Estimated by a model fitted to DFT

{"formula": "baddeleyite-type HfO2", "case": "1NN complex of an extra N atom between lattice sites with a single Fe interstitial", "xc": "ML-estimated HSE06", "remark": "shallow levels aren't counted", "location of ε(0/-1) above the valence band edge [eV]": 3.36}